# Predictions of a model fitted to DFT for known or invented materials

BeGa4P4S (R3m) / ML-r2SCAN meta-GGA / largest clamped film e31f: 0.116 C/m²
KNb5Sb4Pb2O21 (P2_1) / ML-r2SCAN meta-GGA / largest clamped film e31f: 1.14 C/m²
In4MgZnS8 (Cm) / ML-r²SCAN+rVV10 and PBEsol+U / largest clamped film e31f: 0.283 C/m²
Ga5KTe8 (P2) / ML-r2SCAN meta-GGA / largest clamped film e31f: 0.129 C/m²
SnAg2GeS4 (Pmn2_1) / ML-r2SCAN meta-GGA / largest clamped film e31f: 0.49 C/m²
InPSeO3 (C2) / ML-r²SCAN+rVV10 and r²SCAN / largest clamped film e31f: 0.57 C/m²
TlTbSiS4 (P212121) / ML-r²SCAN+rVV10 and r²SCAN / largest clamped film e31f: 0.123 C/m²
MgBaOS (Cmc2_1) / ML-r2SCAN meta-GGA / largest clamped film e31f: 0.63 C/m²
TiAu4Se4 (I-42m) / ML-r2SCAN meta-GGA / largest clamped film e31f: 0.307 C/m²
NiInB3O7 (Aem2) / ML-r²SCAN+U and HSE06 / largest clamped film e31f: 0.77 C/m²
K2Mg10CuSb2P6 (P3m1) / ML-r2SCAN meta-GGA / largest clamped film e31f: 0.207 C/m²
In5Al3Sb2As2P4 (P-4m2) / ML-r²SCAN+rVV10 and r²SCAN / largest clamped film e31f: 0.052 C/m²